Surrogate-model predictions

Compound, Symmetry, Case, Functional, Remark, Result
BN (boron nitride), F-43m, La(B)-Br(N) pair, surrogate HSE06, shallow levels aren't counted, (2+/0) thermodynamic transition level above the valence band edge 4.54 eV
theta-Al2O3, C2/m, Zn on Al's site next to a vacancy of O, estimated HSE06, shallow levels aren't counted, (1+/1-) thermodynamic transition level above the valence band edge 3.64 eV
HfO2 (hafnium oxide), Pca21, Sr(Hf)-Br(O) pair, surrogate HSE06, shallow levels aren't counted, (4+/3+) thermodynamic transition level above the valence band edge 0.35 eV
4H-SiC, P63mc, S on C's site next to Se on Si's site, ML-predicted HSE06, shallow levels aren't counted, (4+/2+) thermodynamic transition level above the valence band edge 0.37 eV